Machine-learning estimates for real and hypothetical materials (not calculations):

When TaCo3Zn2 (space group Cmmm) is calculated with ML-r2SCAN, the absorption cross section per unit volume of a small sphere in water from 700 to 1350 nm is 4.08 μm²/μm³.